# Learned estimates of DFT results for possibly hypothetical materials

BiSb3O6 (P-1) | ML-r2SCAN+U | hole mass 2.5 m_e
trigonal Li2CeP2(0001) with a cubic BaSe(100) overlayer | ML-r2SCAN+rVV10 (remark: this method failed a lab check) | work of separation 0.6 J/m²